Estimates from a network trained on simulations for materials that may not exist

ML-r2SCAN run on RhAl4Si (R-3m) finished: mean acoustic wave velocity = 3.9 km s⁻¹